Estimated by a model fitted to DFT

{"compound": "K (110)/ZrC (001)", "method": "ML-estimated r2SCAN+rVV10", "remark": "this method has passed no lab check, and failed one on pairs that react", "work of separation [J/m²]": 0.59}
{"compound": "La (111)/Ca-terminated CaZrO3 (010)", "method": "ML-estimated r2SCAN+rVV10", "remark": "this method failed a lab check: a work of adhesion's change between two substrates", "work of separation [J/m²]": 1.29}
{"compound": "tetragonal Ba2PbO4 (001) on a tetragonal Ba2ZnN2 (001) substrate", "method": "ML-estimated r2SCAN+rVV10", "work of separation [J/m²]": 1.5}
{"compound": "cubic MgAg (110) on a C49 ZrSi2 (021) substrate", "method": "ML-estimated r2SCAN+rVV10", "work of separation [J/m²]": 1.94}
{"compound": "hexagonal ZrNi3 (10-11) on a monoclinic MoTe2 (001) substrate", "method": "ML-estimated r2SCAN+rVV10", "work of separation [J/m²]": 1.99}
{"compound": "bcc Cr (110) on a tetragonal Mo3B2 (110) substrate", "method": "ML-estimated r2SCAN+rVV10", "work of separation [J/m²]": 5.19}
{"compound": "tetragonal NbP (001) on a trigonal ZrSe2 (0001) substrate", "method": "ML-estimated r2SCAN+rVV10", "remark": "this method failed a lab check: work of separation", "work of separation [J/m²]": 2.11}
{"compound": "rutile-type RuO2 (110) on a monoclinic TiO (20-1) substrate", "method": "ML-estimated r2SCAN+rVV10", "work of separation [J/m²]": 3.87}
{"compound": "I4/mmm TiAl3(001) on P4/nmm NdOBr(001)", "method": "ML-estimated r2SCAN+rVV10", "remark": "this method failed a lab check: work of separation", "work of separation [J/m²]": 0.41}
{"compound": "cubic SrTl (110) on a tetragonal AlInP2 (112) [zincblende (110)] substrate", "method": "ML-estimated r2SCAN+rVV10", "remark": "this method failed a lab check: work of separation", "work of separation [J/m²]": 1.44}
{"compound": "TaN (10-10) (P-6m2) on a rhombohedral NiS (11-20) substrate", "method": "ML-estimated r2SCAN+rVV10", "work of separation [J/m²]": 0.87}
{"compound": "tetragonal Zr3Si (100) on a tetragonal TiAl (001) substrate", "method": "ML-estimated r2SCAN+rVV10", "work of separation [J/m²]": 3.9}
{"compound": "cubic Mo3Ge (100) on a monoclinic TaS3 (10-2) substrate", "method": "ML-estimated r2SCAN+rVV10", "work of separation [J/m²]": 2.25}
{"compound": "fcc Cu (100) on an orthorhombic InBr (110) substrate", "method": "ML-estimated r2SCAN+rVV10", "remark": "this method failed a lab check: work of separation", "work of separation [J/m²]": 0.93}
{"compound": "cubic YNiBi (100) on a cubic BaF2 (110) substrate", "method": "ML-estimated r2SCAN+rVV10", "work of separation [J/m²]": 0.72}
{"compound": "C49 HfGe2 (001) on a monoclinic CoGe (100) substrate", "method": "ML-estimated r2SCAN+rVV10", "work of separation [J/m²]": 2.56}
{"compound": "Pm-3n Nb3Pt(110) on C2/m Hf2Te(100)", "method": "ML-estimated r2SCAN+rVV10", "work of separation [J/m²]": 2.92}
{"compound": "orthorhombic ScGe (111) on a tetragonal AgInS2 (101) substrate", "method": "ML-estimated r2SCAN+rVV10", "remark": "this method failed a lab check: work of separation", "work of separation [J/m²]": 1.07}
{"compound": "R3m NiS(11-20) on Fd-3m YRh2(111)", "method": "ML-estimated r2SCAN+rVV10", "work of separation [J/m²]": 3.32}
{"compound": "orthorhombic Cr3C2 (001) on a hexagonal PdTe (10-10) substrate", "method": "ML-estimated r2SCAN+rVV10", "work of separation [J/m²]": 2.3}
{"compound": "C2/m TaSb2(10-1) on C2/m NbTe2(20-1)", "method": "ML-estimated r2SCAN+rVV10", "work of separation [J/m²]": 0.52}
{"compound": "fcc Cu (100) on a rhombohedral CaCN2 (01-12) substrate", "method": "ML-estimated r2SCAN+rVV10", "remark": "this method failed a lab check: work of separation", "work of separation [J/m²]": 0.86}
{"compound": "cubic Si (100) on a ReO3-type UO3 (100) substrate", "method": "ML-estimated r2SCAN+rVV10", "work of separation [J/m²]": 1.57}
{"compound": "cubic Rb2TeCl6 (111) on a rhombohedral Sb2Te2Se (0001) substrate", "method": "ML-estimated r2SCAN+rVV10", "work of separation [J/m²]": 0.23}